Output of a DFT surrogate for real and hypothetical materials (not first-principles results).

When Ni<sub>7</sub>Si (space group Fm-3m, cubic) is calculated with ML-DFT (r2SCAN), the plasma frequency is 4.12 eV.
We ran ML-DFT (r2SCAN) on Co<sub>6</sub>OsPt (space group P-6m2, hexagonal) and found that its plasma frequency is 4.31 eV.